In place of calculations or measurements, all entries below give a machine-learned model's estimate of what the named method would yield. Some random noise has been added.

In the case of the Sb-on-Si substitution at the interface of RuO$_2$ (rutile type) on Si(110) (remark: an idealized interface), the segregation energy (dopant energy at the best interface site minus that inside the semiconductor) from ML-r2SCAN is -0.53 eV.
With ML-r2SCAN+rVV10, the work of separation after relaxation for the Ru(0001)/TaN(10$\bar{1}$0) (tungsten carbide type) junction incorporating 3.6e14 H atoms per square centimetre (remark: this method has passed no lab check, and failed one on pairs that react) is about 2.5 J m⁻².
Turning to the palladium-fluorine pair (Pd_B–F_N) in h-boron nitride (P6₃/mmc, no. 194), the ML-HSE06 binding energy of the complex (neutral defects, positive means attraction) amounts to 5.2 eV.
Note that the ML-HSE06 incremental interstitial binding energy for the complex formed when an interstitial W atom joins a vacancy decorated with one As on adjacent substitutional sites in diamond cubic Si (Fd-3m) (remark: all defects neutral) is 3.2 eV.
Property: binding energy E_b for neutral pair from neutral constituents (positive means attraction); system: an O monovacancy adjacent to H in an interstitial position in HfSiO4 (I41/amd); ML-HSE06 value: 3.83 eV.
The relaxed interfacial work of separation obtained with ML-r2SCAN for an overlayer of Rh(001) on In$_2$O$_3$(110) (bixbyite type) with 5.5 O atoms per square nanometre at the buried interface (remark: not checked against measurements) is 0.8 J m⁻².
Going by ML-r2SCAN, the interfacial segregation energy for the Hf interstitial located at the Ge(110)/ZrSi$_2$ (C49) boundary (remark: an idealized interface) should be -2.3 eV.
The value we adopt for the ML-r2SCAN+rVV10 relaxed interfacial work of separation of the Ir(111)/anti-CdI2-structured Ta$_2$C(0001) stack with an amount of C equivalent to 0.56 ML between the layers (remark: this method has passed no lab check, and failed one on pairs that react) is 5.6 J m⁻².
